Task: estimate the ML-r2SCAN+rVV10, against HSE06's band edges result for O-site N (N(O)) in hexagonal K₆MgO₄ in P6₃mc.
Answer: ionization energy of the deepest defect level, measured from the nearer band edge 1.01 eV

Q: What does ML-r2SCAN+rVV10, against HSE06's band edges give for O-site N (N(O)) in orthorhombic Ag₃O₄Sb in Pmn2₁?
A: The ionization energy of the deepest defect level, measured from the nearer band edge is 0.341 eV.

Task: estimate the ML-r2SCAN+rVV10, against HSE06's band edges result for interstitial F in NaLiSnTe2 in Pnma.
Answer: ionization energy of the deepest defect level, measured from the nearer band edge 0.436 eV

Q: What does ML-r2SCAN+rVV10, against HSE06's band edges give for Cr-site As (As(Cr)) in orthorhombic Au₂Cr₃O₁₀ in Cmc2₁?
A: The ionization energy of the deepest defect level, measured from the nearer band edge is 0.78 eV.

Q: What does ML-r2SCAN, against HSE06's band edges give for an interstitial I atom (Iᵢ) in orthorhombic Al₃GaN₄ in Pmn2₁?
A: The ionization energy of the deepest defect level, measured from the nearer band edge is 1.60 eV.

Q: What does ML-r2SCAN+rVV10, against HSE06's band edges give for Te-site Bi (Bi(Te)) in tetragonal Cd₃Te₄Zn in I-42m?
A: The ionization energy of the deepest defect level, measured from the nearer band edge is 0.67 eV.

Task: estimate the ML-r2SCAN, against HSE06's band edges result for interstitial Ag in CuCrO2 in P63/mmc.
Answer: ionization energy of the deepest defect level, measured from the nearer band edge 0.78 eV

Task: estimate the ML-r2SCAN+rVV10, against HSE06's band edges result for Cl-site S (S(Cl)) in triclinic Br₂Cl₄K₂PbSn in P1.
Answer: ionization energy of the deepest defect level, measured from the nearer band edge 0.53 eV

Q: What does ML-r2SCAN, against HSE06's band edges give for Be-site Li (Li(Be)) in tetragonal BeCdSe₂ in I-42d?
A: The ionization energy of the deepest defect level, measured from the nearer band edge is 0.406 eV.

Q: What does ML-r2SCAN+rVV10, against HSE06's band edges give for Ni-site Zr (Zr(Ni)) in trigonal nickel(IV) oxide (NiO₂) in P-3m1?
A: The ionization energy of the deepest defect level, measured from the nearer band edge is 0.55 eV.

Task: estimate the ML-r2SCAN+rVV10, against HSE06's band edges result for Se-site As (As(Se)) in monoclinic CdMg₂Se₃ in Cc.
Answer: ionization energy of the deepest defect level, measured from the nearer band edge 1.28 eV

Q: What does ML-r2SCAN, against HSE06's band edges give for an interstitial C atom (Cᵢ) in monoclinic O₄Y₂ in C2/m?
A: The ionization energy of the deepest defect level, measured from the nearer band edge is 3.01 eV.

Task: estimate the ML-r2SCAN+rVV10, against HSE06's band edges result for Te-site Sb (Sb(Te)) in monoclinic GaITe in P2₁/c.
Answer: ionization energy of the deepest defect level, measured from the nearer band edge 0.93 eV

Task: estimate the ML-r2SCAN, against HSE06's band edges result for an interstitial H atom (Hᵢ) in polar orthorhombic zirconium(IV) oxide.
Answer: ionization energy of the deepest defect level, measured from the nearer band edge 1.53 eV

Task: estimate the ML-r2SCAN, against HSE06's band edges result for interstitial Ag in Ba2CaO3 in P-3m1.
Answer: ionization energy of the deepest defect level, measured from the nearer band edge 0.71 eV

Q: What does ML-r2SCAN+rVV10, against HSE06's band edges give for Si-site Co (Co(Si)) in tetragonal Ag₂MgSiTe₄ in I-42m?
A: The ionization energy of the deepest defect level, measured from the nearer band edge is 0.467 eV.

Q: What does ML-r2SCAN+rVV10, against HSE06's band edges give for Mg-site Ni (Ni(Mg)) in orthorhombic Mg₄STe₃ in Pmm2?
A: The ionization energy of the deepest defect level, measured from the nearer band edge is 0.93 eV.

Q: What does ML-r2SCAN, against HSE06's band edges give for Ga-site Rh (Rh(Ga)) in hexagonal gallium mononitride (GaN) in P6₃mc?
A: The ionization energy of the deepest defect level, measured from the nearer band edge is 1.32 eV.

Q: What does ML-r2SCAN, against HSE06's band edges give for an interstitial Ir atom (Irᵢ) in hexagonal Ga₂In₂MgO₇ in P6₃mc?
A: The ionization energy of the deepest defect level, measured from the nearer band edge is 1.36 eV.

Task: estimate the ML-r2SCAN+rVV10, against HSE06's band edges result for an interstitial H atom (Hᵢ) in tetragonal AsIn₂P in P-4m2.
Answer: ionization energy of the deepest defect level, measured from the nearer band edge 0.140 eV

Task: estimate the ML-r2SCAN+rVV10, against HSE06's band edges result for As-site Zn (Zn(As)) in monoclinic AsSe₂ in P2₁.
Answer: ionization energy of the deepest defect level, measured from the nearer band edge 0.434 eV

Task: estimate the ML-r2SCAN+rVV10, against HSE06's band edges result for an interstitial H atom (Hᵢ) in orthorhombic Bi₂InRb₃ in Ibam.
Answer: ionization energy of the deepest defect level, measured from the nearer band edge 0.135 eV

Task: estimate the ML-r2SCAN, against HSE06's band edges result for an interstitial H atom (Hᵢ) in orthorhombic CrCsKO₄ in Cmm2.
Answer: ionization energy of the deepest defect level, measured from the nearer band edge 1.57 eV

Q: What does ML-r2SCAN, against HSE06's band edges give for an interstitial H atom (Hᵢ) in monoclinic SSc₂Se₂ in C2/m?
A: The ionization energy of the deepest defect level, measured from the nearer band edge is 0.243 eV.